# Learned estimates of DFT results for known or invented materials

[ML-r²SCAN] Y5MgAl3 (P6_3/mcm, #193): formation enthalpy = -0.33 eV per atom
[ML-r2SCAN+U] ZrTa4O12 (R-3): formation enthalpy = -3.20 eV per atom